These calculated values have been blurred a little, so none is exact.

For PrNbO4(110) deposited on Ag2O(100), approximate r2SCAN+rVV10 gives the work of separation (WoS) as 1.40 J m-2.
We consider the BN/CaI2 vdW heterojunction, for which the approximate r2SCAN+rVV10 with HSE06 band edges barrier height for electrons going from CaI2 to BN is 1.20 eV.
The predicted barrier height for electrons going from In0.25Al0.1875Ga0.5625As to In0.875Al0.125P for the In0.25Al0.1875Ga0.5625As/InAlP (In content 87.5%) heterojunction, strained to In0.875Al0.125P (001), using approximate HSE06 with spin–orbit coupling, is about 0.20 eV.
The metastable (2+/1+) level relative to the valence band maximum for a defect pair of nitrogen on the oxygen site and sulfur on the oxygen site in β-gallium oxide, according to approximate HSE06, is 1.24 eV.
Question: For Ca on Hf's site next to N on O's site in monoclinic HfO2 (P21/c) (remark: the host may rearrange around Ca_Hf–N_O(+5); Ca_Hf–N_O(+5) may not be converged; the host may rearrange around Ca_Hf(0); N_O(+5) may not be converged), what is the E_bind for Ca(Hf)^{0} + N(O)^{5+} → (Ca(Hf)–N(O))^{5+} (positive means attraction) in approximate HSE06? Answer: about 1.53 eV.
The approximate r2SCAN+rVV10 with HSE06 band edges number for the barrier height for holes going from GeBi2Te4 to In2Se3-oct of the In2Se3-oct/GeBi2Te4 vdW heterojunction (remark: unreliable, as it has next to no gap; this method failed a lab check: barrier for holes) is 1.74 eV.
What does approximate r2SCAN+rVV10 with HSE06 band edges give for the barrier height for holes going from ZrS2 to SbI3 of the SbI3/ZrS2 vdW heterojunction (remark: this method failed a lab check: barrier for holes)? -0.90 eV.
